| crystal | theory | remark | low-frequency dielectric constant |
|---|---|---|---|
| amorphous Ni75Sc25 oxide | ML-r²SCAN | a learned potential made the glass | 14.5 |
| amorphous B48Al32Ti20 oxide | ML-r²SCAN | a learned potential made the glass | 7.6 |
| Ga–Sn–O glass (28.6 at.% Ga, 9.5 at.% Sn and 61.9 at.% O) | ML-r²SCAN | a learned potential made the glass | 12.4 |
| Ta–Ba–Ti–O glass (16 at.% Ta, 12.5 at.% Ba, 6.3 at.% Ti and 65.2 at.% O) | ML-r²SCAN | a learned potential made the glass | 15.8 |